Approximate values from a learned model for real and hypothetical materials (not first-principles results):

| formula | symmetry | case | method | remark | (−/0) acceptor level above the valence band [eV] |
|---|---|---|---|---|---|
| YZnPO | R-3m, rhombohedral | substitutional zirconium on the yttrium site (ZrY) | ML-DD-RSH-CAM | further charges may be stable | 1.86 |
| magnesium metagermanate (MgGeO3) | C2/c, monoclinic | germanium vacancy (VGe) | ML-r²SCAN with HSE06 band edges | further charges may be stable | 2.47 |
| moly disilicide (MoSi2) | P6_222, hexagonal | substitutional boron on the silicon site (BSi) | ML-r²SCAN with HSE06 band edges | further charges may be stable | 0.00 |
| mercury cadmium telluride HgCdTe2 | P3m1, trigonal | substitutional lithium on the cadmium site (LiCd) | ML-r²SCAN+rVV10 with HSE06 band edges | further charges may be stable | 0.03 |